Machine-learning estimates for possibly hypothetical materials (not first-principles results)

According to ML-r2SCAN, crystalline ReW/a-HfO2, with 2 interfacial O atoms per nm² (remark: a learned potential made the glass; this method failed a lab check) has an effective work function (EWF) of 4.37 eV.

At the ML-r2SCAN level, ZnSi/a-ZrO2 (remark: a learned potential made the glass; this method failed a lab check) shows an effective work function (EWF) of 3.92 eV.